formula & symmetry & case & method & remark & result \\
\hline
Y12LuPaOs2O28 & Pc & O migration by the interstitial mechanism, charge: 2, path: the easiest & ML-HSE06 on a learned potential's paths & - & diffusion barrier 0.95 eV \\
β-Al1.25In0.5Ga0.25O3/β-AlIn0.25Ga0.75O3 on β-Al1.5In0.5O3(001) & - & - & an ML model of a dielectric-dependent hybrid with spin–orbit coupling & this method failed a lab check & valence band offset of β-Al$_{1.25}$In$_{0.5}$Ga$_{0.25}$O$_{3}$ with respect to β-AlIn$_{0.25}$Ga$_{0.75}$O$_{3}$ 0.02 eV \\
ErCu4Ag & F-43m & - & ML-r²SCAN & - & formation energy -0.25 eV/atom \\
In$_{0.5625}$Ga$_{0.4375}$As$_{0.5625}$P$_{0.4375}$/AlAs$_{0.875}$P$_{0.125}$ on a (001) InP substrate & - & - & ML-HSE06 with spin–orbit coupling & this method failed a lab check & conduction band offset of AlAs$_{0.875}$P$_{0.125}$ with respect to In$_{0.5625}$Ga$_{0.4375}$As$_{0.5625}$P$_{0.4375}$ 0.37 eV \\
Ir$_{2}$P contact on c-BN(001) & - & - & ML-r2SCAN with HSE06 band edges & this method failed a lab check & barrier height Φ$_{Bn}$ 3.34 eV \\
(11$\bar{2}$0)-oriented CsSc$_{2}$ThAsTe$_{3}$ surface & R3m, No. 160 & - & ML-r²SCAN & - & surface energy σ 0.53 J m⁻² \\
RuGe$_{3}$ & Cmce, No. 64 & - & ML-r²SCAN & - & formation energy -0.06 eV/atom \\
Ta$_{2}$Mo$_{4}$O$_{17}$ & P$\bar{1}$, No. 2 & - & ML-r²SCAN & without LO-TO splitting & ω$_{max}$(Γ) 1050 1/cm \\